# Surrogate-model predictions for possibly hypothetical materials

FrRbNa4I3Br3 in Immm by ML-r²SCAN+rVV10 => estimated E_gap 4.17 eV
Cd (0001) (P63/mmc)/MnO2 (100) (P42/mnm) junction by ML-r²SCAN+rVV10 (remark: this method failed a lab check) => interface separation energy 1.43 J/m^2
melt-quenched amorphous As0.4Sb0.17Te0.43 by an ML model of a learned potential => ρ 5.57 g/cm^3
ZrPdSb in Pnma, (010) surface by ML-DFT (PBEsol) => E_surf 1.30 J/m^2